Surrogate-model predictions for materials that may not exist (not calculations)

When a-In2Si2O7 in contact with gallium arsenide is calculated with ML-r2SCAN with hybrid band edges, after melting in r2SCAN (remark: this method failed a lab check), the conduction band offset (In2Si2O7 relative to GaAs) is 0.3 eV.
We ran an ML model of a dielectric-dependent hybrid + SOC on the junction between KTa0.5Sb0.5O3 and sodium antimonate (substrate: YScO3(001)) (remark: this method failed a lab check) and found that its ΔE_c (NaSbO3 relative to KTa0.5Sb0.5O3) is -2.2 eV.